At the ML-r2SCAN with HSE06 band edges level, a Nb3Rh contact on Si(001), with Au segregated at the interface (remark: this method failed a lab check) shows a hole barrier of 0.7 eV.

According to ML-r2SCAN with HSE06 band edges, an Er contact on AlN(10-10) (remark: this method failed a lab check; 4f levels left out) has a hole barrier of 3.3 eV.